Surrogate-model predictions

Pt3Sn(111) on ReO3(110) (rhenium trioxide structure)
functional: surrogate r2SCAN+rVV10
remark: this method has passed no lab check, and failed one on pairs that react
ideal work of separation: 0.55 J m⁻²

RhTe(10-10)/orthorhombic SrZrO₃(010)
functional: surrogate r2SCAN+rVV10
remark: this method failed a lab check: work of separation
ideal work of separation: 0.52 J m⁻²

Fm-3m ThGe(100) on Pm-3m ErMg(110)
functional: surrogate r2SCAN+rVV10
ideal work of separation: 2.03 J m⁻²

HfTe₃(001)/BaMoO₃(100)
functional: surrogate r2SCAN+rVV10
ideal work of separation: 1.18 J m⁻²

ScPt₃(100)/MnGa(001)
functional: surrogate r2SCAN+rVV10
ideal work of separation: 5.25 J m⁻²

bcc W(100)/MgTe(10-10)
functional: surrogate r2SCAN+rVV10
remark: this method failed a lab check: work of separation
ideal work of separation: 1.7 J m⁻²

P-6m2 MoC(10-10) on P6/mmm NbB2(10-11)
functional: surrogate r2SCAN+rVV10
ideal work of separation: 3.89 J m⁻²

Ni₂Ge(100)/Ag₂BaSnSe₄(001)
functional: surrogate r2SCAN+rVV10
remark: this method failed a lab check: work of separation
ideal work of separation: 1.1 J m⁻²

CoSi₂(111)/Sr₃GaN₃(0001)
functional: surrogate r2SCAN+rVV10
remark: this method failed a lab check: work of separation
ideal work of separation: 2.02 J m⁻²

Au(111)/Tc(0001)
functional: surrogate r2SCAN+rVV10
ideal work of separation: 3.28 J m⁻²

P63/mmc Ti(10-10) on P21/m TaSe3(10-1)
functional: surrogate r2SCAN+rVV10
ideal work of separation: 2.65 J m⁻²

Cu(100)/ScB₁₂(100)
functional: surrogate r2SCAN+rVV10
ideal work of separation: 3.29 J m⁻²

F-43m TmNiSb(110) on Pnma BaCu2S2(100)
functional: surrogate r2SCAN+rVV10
ideal work of separation: 1.91 J m⁻²

cubic ZrO₂(110)/ZnTiO₃(10-14)
functional: surrogate r2SCAN+rVV10
ideal work of separation: 1.97 J m⁻²

LuPd(110)/TaGe₂(10-10)
functional: surrogate r2SCAN+rVV10
ideal work of separation: 3 J m⁻²

Ba₂CaWO₆(112)/VFeSb(110)
functional: surrogate r2SCAN+rVV10
ideal work of separation: 2 J m⁻²

Rh(001)/Li₃PO₄(110) (lithiophosphate structure) interface
functional: surrogate r2SCAN+rVV10
remark: this method failed a lab check: a work of adhesion's change between two substrates
ideal work of separation: 0.69 J m⁻²

Pm-3m BaSnO3(110) on Pa-3 PtAs2(100)
functional: surrogate r2SCAN+rVV10
ideal work of separation: 1.23 J m⁻²

Cmcm YSi(010) on Fm-3m CoSi2(110)
functional: surrogate r2SCAN+rVV10
ideal work of separation: 2.5 J m⁻²

Tm₂O₂S(0001)/AgGaS₂(110)
functional: surrogate r2SCAN+rVV10
ideal work of separation: 0.68 J m⁻²

R32 Ni3S2(01-12) on P-6m2 WN(0001)
functional: surrogate r2SCAN+rVV10
ideal work of separation: 3.79 J m⁻²

Fm-3m VH2(111) on Pbcm CaNb2O4(010)
functional: surrogate r2SCAN+rVV10
remark: this method failed a lab check: work of separation
ideal work of separation: 1.12 J m⁻²

ScNi₂(100)/RuB₂(001)
functional: surrogate r2SCAN+rVV10
ideal work of separation: 4.71 J m⁻²

CaB₂O₄(001)/Rb₂SnCl₆(110)
functional: surrogate r2SCAN+rVV10
ideal work of separation: 0.24 J m⁻²